All results below come from a machine-learned surrogate that estimates what the named method would give; none is a calculation or measurement. Some random noise has been added.

The surrogate hybrid DFT (HSE06) data give the binding energy Eb (positive means attraction) for neutral defects for interstitial Pt next to interstitial Zr in diamond cubic Si (Fd-3m) as about 1.36 eV.
At the surrogate hybrid DFT (HSE06) level, the incremental binding energy (separate cluster and interstitial minus the combined complex, all neutral) for the vacancy-centred B3V cluster in diamond-cubic Ge (Fd-3m) with the Cl interstitial attached is 4.25 eV.
If surrogate hybrid DFT (HSE06) is used for the complex formed by germanium-site zinc and interstitial zinc in zincblende Si0.5Ge0.5 (long-range-ordered alloy), the resulting E_b (neutral defects, isolated defects minus complex) is 1.74 eV.
Note on an Ag–H defect pair (Ag(Si)–H(Si)) in zinc blende SiGe (chemically ordered alloy): binding energy (positive if they attract) (between neutral defects) with surrogate hybrid DFT (HSE06) is 1.1 eV.
The surrogate hybrid DFT (HSE06) value of the attachment energy (one extra neutral interstitial joining a neutral cluster, positive if bound) for one O atom in an interstitial position added to a single Si3V defect in germanium is 3.10 eV.
For a cluster of three As and one C substituted next to a vacancy in germanium, the surrogate hybrid DFT (HSE06) total complex binding energy (summed formation energies of the neutral constituents minus that of the neutral cluster) is about 5.1 eV.
The trap binding energy (last interstitial only, all species neutral, positive if trapped) for a dopant-vacancy complex of composition Be2V in Si (elemental silicon) after capturing a single Au interstitial, according to surrogate hybrid DFT (HSE06), is about 4.7 eV.
Surrogate hybrid DFT (HSE06) association energy (energy released on pairing) for neutral defects for the complex formed by a Si vacancy and Nb incorporated on the Si sublattice in zinc-blende SiGe (alloy with ordered site occupancy): 2.80 eV.
In this work, the association energy for neutral pair from neutral constituents (isolated defects minus complex) for the nitrogen–nickel complex (N_i–Ni_Ge) in zinc-blende SiGe (modeled as an ordered alloy) at the surrogate hybrid DFT (HSE06) level is 1.8 eV.
For the binding energy of the complex (neutral defects, isolated defects minus complex) for a nearest-neighbor Hᵢ–Ta_Si pair in silicon, the surrogate hybrid DFT (HSE06) value is 1.7 eV.
For a complex of an Ag interstitial and substitutional Pt in Si (elemental silicon), the surrogate hybrid DFT (HSE06) pair binding energy (positive if bound) for neutral pair from neutral constituents is 1.29 eV.
Method: surrogate hybrid DFT (HSE06); property: binding energy of the complex (neutral defects, isolated defects minus complex); structure: the Pt interstitial neighboring the vanadium interstitial in diamond cubic elemental silicon (Fd3̄m, No. 227); value: 1.1 eV.
Based on surrogate hybrid DFT (HSE06), the Eb for neutral defects (isolated defects minus complex) for Au on Ge's site next to interstitial B in diamond-cubic Ge (Fd-3m) is estimated at about 1.85 eV.
In the case of a defect pair of C substituting for Ge and a N interstitial in zincblende Si₀.₅Ge₀.₅ (ordered alloy), the pairing energy for neutral pair from neutral constituents (isolated defects minus complex) from surrogate hybrid DFT (HSE06) is 1.4 eV.
Evaluating the total association energy (energy released when the vacancy and all dopants come together, all species neutral) for a monovacancy with one Zn and two P substituted in its first shell in elemental silicon-I with surrogate hybrid DFT (HSE06) gives 5.19 eV.
This section concerns the vacancy-dopant cluster BiV in diamond cubic Si (Fd-3m) after capturing a single H interstitial, whose sequential binding energy (energy with which the preformed neutral cluster holds one further neutral interstitial) in surrogate hybrid DFT (HSE06) is 2.4 eV.
The table lists the surrogate hybrid DFT (HSE06) pair binding energy for neutral defects (energy released on pairing) for the Mg–Pt complex (MgGe–PtGe) in zinc-blende Si0.5Ge0.5 (#216, atomically ordered alloy) as 0.8 eV.
[surrogate hybrid DFT (HSE06)] The binding energy Eb for neutral pair from neutral constituents (> 0 is attractive) for the (V(Ge)–Fe(Ge)) defect complex in Ge is 1.46 eV.
